{"compound": "Ba4Ca4Mn5Si3O24", "space_group": "P1", "method": "ML-HSE06", "estimated E_gap [eV]": 2.76}
{"compound": "monoclinic NbLa2IrO6 (niobium lanthanum iridium oxide)", "space_group": "P2_1/c, No. 14", "system": "(010) face, from the bulk band edges", "method": "ML-HSE06", "ionisation energy [eV]": 4.67}
{"compound": "InP/Zn0.5625Mg0.4375Se, strained to InP (001)", "method": "ML-HSE06 + spin-orbit coupling", "remark": "this method failed a lab check", "valence band offset (InP relative to Zn0.5625Mg0.4375Se) [eV]": 0.72}
{"compound": "C4H4N8", "space_group": "P21/c", "system": "(011) surface", "method": "ML-r2SCAN+rVV10", "ionisation energy [eV]": 6.68}